Machine-learning estimates for materials that may not exist

compound, space group, functional, states at Fermi level [per eV per atom]
KPt4Si4, I422, ML-r2SCAN meta-GGA, 0.214